Rough figures, taken from calculations and perturbed at random

compound	space group	case	theory	remark	result
monoclinic HfO2	P21/c	complex of silicon at a hafnium site and a hafnium vacancy	approximate HSE06	the host may rearrange around Si_Hf–v_Hf(0); Si_Hf–v_Hf can rearrange into a lower defect	position of the 0/-3 level above the VBM 1.48 eV
4H-SiC	-	complex of substitutional Ge on the Si sublattice and an O atom occupying a C site	approximate HSE06	-	(+2/+1) level measured from the valence band maximum 2.04 eV